The following values are all machine-learning estimates of the named functional's results, rather than calculations or measurements. Some random noise has been added.

The estimated r2SCAN functional places the work of separation after relaxation for the Tl(0001)/Ti-ended 211 MAX-type Ti2AlN(0001) interface with F at a coverage of 1/3 ML (remark: not checked against measurements) at 1.4 J/m2.
Estimated r2SCAN+rVV10 predicts the work of separation for the Rh(001)/Ti2N(111) (anti-rutile structure) interface after the addition of an amount of Ti equivalent to 0.44 ML (remark: this method has passed no lab check, and failed one on pairs that react) to be 3.1 J/m².
With exchange and correlation described by estimated r2SCAN, the film-substrate work of separation (including relaxation, with the impurity remaining on the surface where it is more stable) for the Ag(111)/fluorite-type NiSi2(111) boundary decorated with 10.0 atoms of B per square nanometre (remark: not checked against measurements) is 1.2 J/m².
Based on estimated r2SCAN+rVV10, the relaxed work of separation (cost per unit area of detaching the film, with the impurity on the more favourable face) for NiAl(110) on fluorite-type ThO2(111) with 2/3 ML of B where the two meet (remark: this method failed a lab check: a work of adhesion's change between two substrates) is estimated at about 1.1 J/m².
The value we adopt for the estimated r2SCAN+rVV10 work of adhesion (energy per area to part the interface into relaxed surfaces, leaving the impurity where the energy is lower) of Cu(111) on BaO-ended BaZrO3(001) (cubic perovskite structure) with B at a coverage of 0.15 ML between them (remark: this method failed a lab check: a work of adhesion's change between two substrates) is 1.6 J/m².
Next is CuPd(110) bonded to WO3(010) (monoclinic tungsten trioxide structure) with 1.1e15 atoms/cm² of C in between (remark: this method failed a lab check: a work of adhesion's change between two substrates), where estimated r2SCAN+rVV10 puts the relaxed separation work at 0.66 J/m².
The table lists the estimated r2SCAN work of adhesion (energy per area to part the interface into relaxed surfaces, leaving the impurity where the energy is lower) for the W(110)/LaAlO3(10-14) (rhombohedral perovskite structure) interface after the addition of an amount of Si equivalent to 3/4 ML (remark: not checked against measurements) as 1.5 J/m².
Checked the estimated r2SCAN work of separation for the Cu(111)/Co2Si-type Ni2Si(210) junction incorporating an amount of O equivalent to 2/3 ML (remark: not checked against measurements) and got 0.9 J/m2.
Estimated r2SCAN puts the relaxed interfacial work of separation for W(110)/Y2SiO5(-111) (X2 oxyorthosilicate structure) with O at an areal density of 5.3 nm^-2 between film and substrate (remark: not checked against measurements) at 1.00 J/m2.
For the CuAu(101)/MoO2(-101) (tugarinovite structure) boundary decorated with 9.2 atoms of H per square nanometre (remark: not checked against measurements), the relaxed work of adhesion expected from estimated r2SCAN is 0.12 J/m2.
The work of adhesion (energy per area to part the interface into relaxed surfaces, leaving the impurity where the energy is lower) that estimated r2SCAN assigns to the Al(111)/HfSi2(101) (C49 structure) interface after the addition of 1/2 ML of F (remark: not checked against measurements) is 1.0 J/m2.
The estimated r2SCAN value of the relaxed separation work (lower of the values for leaving the impurity on the film or on the substrate) for Ag(001) deposited over 1.0e15 Cr atoms per square centimetre on MoO2(100) (tugarinovite structure) (remark: not checked against measurements) is about 1.7 J/m2.
Here the relaxed separation work (lower of the values for leaving the impurity on the film or on the substrate) for the Au(111)/Co2Si-type Ni2Si(210) interface after the addition of N at 5.6 atoms per nm² (remark: this method has passed no lab check, and failed one on pairs that react) is given by estimated r2SCAN+rVV10 as 1.6 J/m2.
Next is the interface between Al(001) and TaSi2(11-21) (C40 structure) containing 1.7 atoms of O per square nanometre (remark: not checked against measurements), where estimated r2SCAN puts the work of adhesion (energy per area to part the interface into relaxed surfaces, leaving the impurity where the energy is lower) at 1.95 J/m².
System: Cu(001) on TaN(001) (rock salt structure) with 6.2 atoms/nm² of S between them (remark: not checked against measurements); functional: estimated r2SCAN; relaxed work of separation (cost per unit area of detaching the film, with the impurity on the more favourable face): 0.83 J/m2.
Method: estimated r2SCAN; property: relaxed film-substrate work of separation; structure: Cr(110)/CrB-type NbB(111) with Ti at a coverage of 1/2 ML between film and substrate (remark: not checked against measurements); value: about 3.5 J/m2.
